## trigonal Y12HfMg3Sc2 (P3m1)
ML-r2SCAN results
plasma frequency: 1.4 eV

## orthorhombic BaZr6Rh6 (Immm)
ML-r2SCAN results
plasma frequency: 3.0 eV

## orthorhombic Rh5Zn2GaB2 (Fmm2)
ML-r2SCAN results
plasma frequency: 4.0 eV

## YW2Ru2 (I4/mmm)
ML-r2SCAN results
plasma frequency: 4.2 eV

## orthorhombic CeBC (Cmcm)
ML-r2SCAN results
plasma frequency: 2.5 eV

## rhombohedral Ca2AuZn16 (R3m)
ML-r2SCAN results
plasma frequency: 4.5 eV

## Ba8AuPt2In (P2/m)
ML-r2SCAN results
plasma frequency: 1.7 eV

## La3CaIn2 (Cmmm)
ML-r2SCAN results
plasma frequency: 2.2 eV

## Ni2AuZn3 (P4/mmm)
ML-r2SCAN results
plasma frequency: 6.7 eV

## trigonal Mg2Mn7 (P-31m)
ML-r2SCAN results
plasma frequency: 1.9 eV

## La3Ni2Si3 (Cmcm)
ML-r2SCAN results
plasma frequency: 2.2 eV

## MgPt7Sb2P2 (I4/mmm)
ML-r2SCAN results
plasma frequency: 4.3 eV

## hexagonal Sc8CoAl3 (P63mc)
ML-r2SCAN results
plasma frequency: 0.9 eV

## cubic MgIrNiNb (F-43m)
ML-r2SCAN results
plasma frequency: 1.3 eV

## tetragonal Ru2HfSn (P4/mmm)
ML-r2SCAN results
plasma frequency: 1.2 eV

## ZnPt4 (I4/m)
ML-r2SCAN results
plasma frequency: 3.5 eV

## orthorhombic La5As3Sn7Se6 (Pmmn)
ML-r2SCAN results
plasma frequency: 3.7 eV

## YPd4Ir (F-43m)
ML-r2SCAN results
plasma frequency: 3.9 eV

## tetragonal Zr9Sc7Ti2AgN13 (P4/mmm)
ML-r2SCAN results
plasma frequency: 3.2 eV

## orthorhombic ScGe2 (Cmcm)
ML-r2SCAN results
plasma frequency: 5.6 eV

## monoclinic Cu2Au7Pt2 (C2/m)
ML-r2SCAN results
plasma frequency: 6.1 eV

## orthorhombic La2Sn5 (Cmmm)
ML-r2SCAN results
plasma frequency: 3.9 eV

## tetragonal SbRuZn2 (P4/mmm)
ML-r2SCAN results
plasma frequency: 5.3 eV

## tetragonal SbCaRh2Si2 (P4mm)
ML-r2SCAN results
plasma frequency: 4.0 eV